In place of calculations or measurements, all entries below give a machine-learned model's estimate of what the named method would yield. Some random noise has been added.

With the ML-r2SCAN functional, the segregation energy (dopant energy at the best interface site minus that inside the semiconductor) for In on a host lattice site at an interface site in the Zr2Si/Si(111) stack (remark: an idealized interface) works out to -1.6 eV.
The ML-r2SCAN data give the interface segregation energy (referenced to the dopant inside the semiconductor, negative if the best interface site attracts it) for the N-on-Ge substitution at the Pt3Si (cementite type)/Ge(001) interface (remark: an idealized interface) as -0.9 eV.
The ML-r2SCAN data give the interfacial dopant segregation energy for a single Ga atom replacing Ge where LaRh2 meets Ge(110) (remark: an idealized interface) as -0.50 eV.
Estimated dopant segregation energy (positive if the dopant prefers the semiconductor interior to every interface site) for Pd at an interstitial site at the junction of Ni2B and Si(001) (remark: an idealized interface) (ML-r2SCAN): -1.4 eV.
In ML-r2SCAN, the dopant segregation energy (positive if the dopant prefers the semiconductor interior to every interface site) associated with In occupying one Si site in the interfacial region of Pt (fcc)/Si(110) (remark: an idealized interface) is about -2.0 eV.
We consider N at an interstitial site at the buried interface of RhGe-covered Ge(001) (remark: an idealized interface), for which the ML-r2SCAN interface segregation energy (lowest-energy interface site minus semiconductor bulk site) is -1.89 eV.
We consider an extra Ni atom between lattice sites placed at the Au3Zn-on-Si(111) interface (remark: an idealized interface), for which the ML-r2SCAN bulk-to-interface transfer energy (dopant energy at the best interface site minus that in the semiconductor) is about -1.2 eV.
Result for an interstitial C atom at the interface of VCoSi (relaxed from COD 8102916) on Si(111) (remark: an idealized interface), ML-r2SCAN level, solute segregation energy (energy with the dopant at its preferred interface site less that with it in the semiconductor): about -1.86 eV.
The ML-r2SCAN prediction for the best-site segregation energy (interface minus semiconductor interior) of Ge on a host lattice site at the plane of contact between Mg and Si(111) (remark: an idealized interface) is -0.25 eV.
What does ML-r2SCAN give for the segregation energy (negative when the best interface site is more stable than a site inside the semiconductor) of the Au interstitial located at the Si(111)/Fe3Si boundary (remark: an idealized interface)? about -2.2 eV.
ML-r2SCAN | one Ni atom in an interstitial position in the interfacial region of Ti2Cu3/Ge(001) (remark: an idealized interface) | solute segregation energy (energy with the dopant at its preferred interface site less that with it in the semiconductor) | -2.16 eV
When an interface between amorphous Sc0.9Al0.1O1.5 and Si(001) containing the Zn_i defect (remark: an idealized interface; a learned potential made the glass) is treated with ML-r2SCAN, the segregation energy per dopant atom is about -2.32 eV.
At the ML-r2SCAN level, the energy of segregation (dopant at the optimal interface site minus dopant in the semiconductor) for the H interstitial at the junction of NbPtSi (relaxed from COD 1522281) and Si(001) (remark: an idealized interface) is -0.8 eV.
